Sc3Al5O12 (space group Ia-3d), interstitial scandium by an ML model of the study of a defect (r2SCAN, against HSE06's band edges) (remark: further charges may be stable) => defect's formation energy in mid-gap, under the growth that favours it 1.8 eV